Machine-learning estimates, not calculations

Formula  Theory  Remark  Work of separation [J/m²]
silver(111)/ditantalum boride (101)  surrogate r2SCAN+rVV10  -  2.7
scandium dodecaboride (110)/thulium oxide (110)  surrogate r2SCAN+rVV10  this method failed a lab check: work of separation  2.9
potassium zinc fluoride (110)/calcium chromate (101)  surrogate r2SCAN+rVV10  -  0.7
dititanium oxide (0001)/HoHg(111)  surrogate r2SCAN+rVV10  -  3.1
cubic tantalum nitride (100)/cesium tellurium bromide (100)  surrogate r2SCAN+rVV10  this method failed a lab check: work of separation  0.3
yttrium oxyorthogermanate (20-1)/ε-GaSe(0001)  surrogate r2SCAN+rVV10  -  0.4
P42/mnm MoO2(101) on R3m NiS(10-11)  surrogate r2SCAN+rVV10  -  1.8
BiCuS2(001)/BaCu2O2(001)  surrogate r2SCAN+rVV10  -  0.9
rhodium(001) coating on yttrium fluoride (010)  surrogate r2SCAN+rVV10  this method failed a lab check: a work of adhesion's change between two substrates  0.6
P-3m1 Co2AlSi2(11-20) on Fm-3m CoSi2(110)  surrogate r2SCAN+rVV10  -  3.6
Fm-3m KCl(100) on P2/c ZnWO4(110)  surrogate r2SCAN+rVV10  -  0.5
hexagonal carbon(0001)/PdCoO2(01-15)  surrogate r2SCAN+rVV10  -  0.8
I4/mmm NbGa3(001) on Fd-3m LuRh2(100)  surrogate r2SCAN+rVV10  -  3.8
Si3Ge(112) [diamond structure (110)]/zinc monoarsenide (010)  surrogate r2SCAN+rVV10  -  2
calcium(111)/barium hydride (100)  surrogate r2SCAN+rVV10  this method failed a lab check: work of separation  0.7
Sr3BiN(110)/SrBi2O4(100)  surrogate r2SCAN+rVV10  -  0.5